Neural-network predictions for known or invented materials (not calculations):

Compound  Space group  System  Functional  Surface energy per unit area [J m⁻²]
rhombohedral actinium magnesium lead iodide (AcMgPbI)  R-3m  (01-12) surface plane  ML-r²SCAN+rVV10  0.49
hexagonal yttrium copper oxide (Y2Cu2O5)  P-62m  (10-12) surface plane  ML-r²SCAN+U  1.05
(001)-oriented tetragonal Ca-Zn-Ga-Al compound CaZnGaAl2 surface  I4mm  -  ML-r2SCAN  1.14
(13-1)-oriented monoclinic Cd5PbSe4S2 surface  Cc  -  ML-r2SCAN  0.33
orthorhombic silver aluminum iodide (AgAlI4)  Pnma  (111) surface plane  ML-r²SCAN+rVV10  0.16
(100)-oriented monoclinic ordered GeTe0.5S0.5 surface  C2/m  -  ML-r²SCAN+rVV10  0.20
La2Sm2CrCd3O16  P21/m  (012) surface  ML-r2SCAN  0.65
Sc2Sb2C3  C2/m  (001) surface  ML-r2SCAN  0.16
orthorhombic barium strontium aluminum silicide (BaSr2Al2Si2)  Immm  (112) surface plane  ML-r2SCAN  0.74
monoclinic hafnium vanadium selenide (HfV2Se6)  C2/m  (001) surface plane  ML-r²SCAN+rVV10  0.17
(101)-oriented tetragonal Ru-Zn compound RuZn3 surface  I4/mmm  -  ML-r2SCAN  1.66
(102)-oriented tetragonal MgNb4Co9Si2C surface  P4/mmm  -  ML-r2SCAN  2.47
cubic ruthenium iridium silicide (RuIrSi)  F-43m  (110) surface plane  ML-r2SCAN  2.18
PdO2  Pa-3  (110) surface  ML-r2SCAN  1.46
Nd2NiTe4  P21  (012) surface  ML-r2SCAN  0.46
tetragonal holmium mercury germanide (Ho2HgGe2)  P4/mbm  (310) surface plane  ML-r2SCAN  1.05